Rb$_{2}$C$_{6}$O$_{4}$I$_{2}$·2H$_{2}$O (P2$_{1}$/c) / ML-r2SCAN and r2SCAN+rVV10 / static relative permittivity 6.05
VY$_{3}$O$_{6}$ (R3c) / ML-r2SCAN+U and HSE06 / static relative permittivity 14.9
CuOHBr (Pbca) / ML-r2SCAN and r2SCAN+rVV10 / static relative permittivity 7.7
MoO$_{8}$P$_{2}$ (C2/m) / ML-DFT-r2SCAN / static relative permittivity 10.9
Ba3Al2As4 (Pnma) / ML-r2SCAN and r2SCAN+rVV10 / static relative permittivity 17.7
CrGeWO$_{6}$ (P4$_{2}$nm) / ML-r2SCAN+U and HSE06 / static relative permittivity 17.3
Sr3HfO5 (Pmc21) / ML-r2SCAN+rVV10 / static relative permittivity 17.3
MoBi$_{15}$Lu$_{16}$O$_{48}$ (R3) / ML-DFT-r2SCAN / static relative permittivity 26.6
MnSi10O2N8H8 (P-1) / ML-r2SCAN+rVV10 and HSE06 / static relative permittivity 5.33
HfZrO4 (P21/c) / ML-DFT-HSE06 / static relative permittivity 30.0
NbPO$_{5}$ (P2$_{1}$/c) / ML-r2SCAN+U / static relative permittivity 15.5
AgYSrTe$_{3}$ (Cmcm) / ML-r2SCAN and r2SCAN+rVV10 / static relative permittivity 16.5